ML-r²SCAN predicts that amorphous SiO2/HfO2 with a mixed-oxide dipole layer (50% Po, 50% Y, 3.6×10¹⁴ cations/cm²) (remark: a learned potential made the glass; this method failed a lab check; the HfO2 is largely crystalline) has a Vth shift of -0.736 V. ML-HSE06 with spin–orbit coupling predicts that the Cd0.5625Zn0.4375Se–Ga0.875In0.125As heterointerface, pseudomorphic on InP(001) (remark: this method failed a lab check) has a conduction band offset (In0.125Ga0.875As relative to Zn0.4375Cd0.5625Se) of -0.08 eV. ML-r²SCAN gives the (113) surface of Ca8Y4Ge2Rh3 [Cm] a vacuum work function of 2.87 eV. ML-HSE06 with spin–orbit coupling predicts that the Al0.75In0.25As–AlSb0.4375As0.5625 heterointerface, pseudomorphic on InP(001) (remark: this method failed a lab check) has a conduction band offset (AlAs0.5625Sb0.4375 relative to In0.25Al0.75As) of 0.06 eV. ML-HSE predicts that F on O's site in Li2O2 [P-62m] (remark: further charges may be stable) has a (0/1+) thermodynamic transition level above the valence band edge of 0.69 eV. ML-r²SCAN predicts that N4OsZn3 [P-1] has a predicted E_gap of 0.00 eV. ML-r²SCAN+rVV10 predicts that ISbSi [C2/m] (at 300 K) has a κL (isotopically pure) of 2.70 W m-1 K-1. ML-r²SCAN gives MgNd2NiO6 [P2_1/c] (remark: 4f levels left out) a predicted E_gap of 1.74 eV. ML-r²SCAN with HSE06 band edges gives a substitutional neodymium impurity at the calcium site in CaFe2O4-type CaCo2O4 (remark: further charges may be stable; 4f levels left out) a (0/1+) thermodynamic transition level above the valence band edge of 2.51 eV. ML-r²SCAN predicts that Np2O5 [Pbam] has a rigidity modulus of 58 GPa. ML-r²SCAN+rVV10 predicts that Pnma LaLuO3(100) on P63/mmc Ru(0001) (remark: this method failed a lab check) has a work of separation of 1.98 J/m². ML-r²SCAN+rVV10 predicts that Mg3Te7Tl4 [Cc] has a heat of formation of -0.53 eV/atom.